Rough figures, taken from calculations and perturbed at random

crystal & space group & case & functional & remark & result \\
\hline
Hf0.5Zr0.5O2 in hafnia's polar orthorhombic form, with Hf and Zr in alternate (001) planes & - & complex of N on the O site and Si at a Hf site & approximate HSE06 & - & binding energy of the complex formed via N_O(-1) + Si_Hf(0) → N_O–Si_Hf(-1) 0.78 eV \\
θ-Al2O3 & - & first-neighbour pair formed by one Mg atom in place of a host Al atom and Hf at a site normally held by Al & approximate HSE06 & - & pair binding energy at total charge +1 0.12 eV \\
baddeleyite-type HfO2 & - & magnesium on the hafnium site paired with nitrogen at an oxygen site & approximate HSE06 & - & binding energy (positive if they attract) (Mg_Hf(-2) + N_O(-1) → Mg_Hf–N_O(-3)) -0.69 eV \\
bulk hexagonal BN & - & diffusing O interstitials in charge state 0 & approximate HSE06 & - & kinetic barrier to long-range diffusion (within the (0 0 1) plane) 0.7 eV \\
wurtzite GaN & - & F_N substitution paired with F at a N site & approximate HSE06 & - & energy gain upon F_N(+2) + F_N(+2) → F_N–F_N(+4) -1.78 eV \\
monoclinic ZrO2 & - & Mg_Zr-Sc_Zr pair & approximate HSE06 & - & binding energy (positive if they attract) (Fermi level at the conduction band's bottom) -0.59 eV \\
low quartz (SiO2) & - & Mg_Si-S_O pair & approximate HSE06 & the host may rearrange around Mg_Si(0) & fixed-charge binding energy (q = 0) 3.37 eV \\
germanium & - & Sn at a site normally held by Ge paired with interstitial O at nearest-neighbour distance & approximate HSE06 & - & binding energy evaluated at mid-gap -0.18 eV \\
zinc-blende InP & - & Cl_i in charge state -1 & approximate r2SCAN & - & migration energy (in all three dimensions) 0.45 eV \\
bixbyite Y2O3 & - & Si substituting for Y adjacent to the Ca_Y substitutional defect & approximate HSE06 & - & +1/0 transition level relative to the CBM (downward) 4.86 eV \\
monoclinic Ga2O3 & - & Zr_Ga substitution beside substitutional chlorine on the oxygen sublattice & approximate HSE06 & the host may rearrange around Cl_O–Zr_Ga(0); at or just beyond a band edge in HSE06 & position of the +2/0 level above the VBM 4.3 eV \\
wurtzite BeO & P63mc & 1NN complex of H at an interstitial site with a single Be vacancy & approximate HSE06 & - & binding energy of the pair in charge state -3 -0.66 eV \\
rhombohedral LaAlO3 & - & Mg_Al-V_O pair & approximate HSE06 & - & thermodynamic +2/+1 level above the valence band -0.04 eV \\
Si & Fd-3m & vacancy-mediated Ge diffusion, diamond-cubic, on Si's site, paired with a vacancy of Si, charge 0 & approximate r2SCAN & - & diffusion barrier (in all three dimensions) 0.75 eV \\
hexagonal La2O3 & - & Al on La's site next to a vacancy of O & approximate HSE06 & - & energy gain upon Al_La(0) + v_O(0) → Al_La–v_O(0) -0.1 eV \\
diamond & - & first-neighbour pair formed by the C vacancy and the B-on-C substitution & approximate HSE06 & - & binding energy of the +1 complex 3.37 eV \\
litharge-type SnO & - & He(i) carrying total charge 0 & approximate r2SCAN & - & migration barrier (within the (0 0 1) plane) 0.73 eV \\
In2O3 & - & interstitial Sb atom in charge state +3, bixbyite & approximate HSE06 & In r2SCAN a form with the displaced host atom further from the guest, or the host further rearranged, lies up to 0.4 eV below the lowest compact form & activation energy for migration (in all three dimensions) 1.94 eV \\
crystalline InGaZnO4, with Ga and Zn ordered in rows & - & N occupying one O site adjacent to N on the O sublattice & approximate HSE06 & N_O–N_O(+3) may not be converged & binding energy for E_F pinned at mid-gap 1.74 eV \\
bulk 2H-WS2 & - & single C atom replacing S with the O_S substitutional defect as its nearest neighbour & approximate HSE06 & C_S–O_S(0) has its parts in two layers; C_S–O_S(-1) has its parts in two layers & location of ε(0/-1) above the valence band edge 0.47 eV \\
4H-SiC & - & beryllium substituting for silicon next to scandium on the silicon site & approximate HSE06 & Be_Si–Sc_Si can rearrange into a lower defect & -2/-3 thermodynamic level (from VBM) 1.81 eV \\
fcc Rh & - & interstitial O atoms & approximate r2SCAN & - & rate-limiting migration barrier (in all three dimensions) 1.72 eV \\
BAs & F-43m & S migration by the interstitial mechanism, zinc-blende, charge 0 & approximate HSE06 & - & hopping barrier for long-range diffusion (in all three dimensions) 1.03 eV \\
2H-MoS2 & - & Ta_Mo-H_i complex & approximate HSE06 & - & defect-pair binding energy for Ta_Mo(-1) + H_i(+1) → Ta_Mo–H_i(0) 0.68 eV \\
zinc-blende SiGe & F-43m & complex of a single F interstitial and interstitial F at nearest-neighbour separation, an ordered alloy & approximate HSE06 & F_i–F_i(0) can rearrange into a lower defect; at or just beyond a band edge in HSE06 & location of ε(0/-2) above the valence band edge 0.59 eV \\